Approximate values from a learned model (not simulated directly)

With ML-r2SCAN, we obtain for CoZr32Se31 (space group Cm) a max. atomic moment of 1.34 μ_B.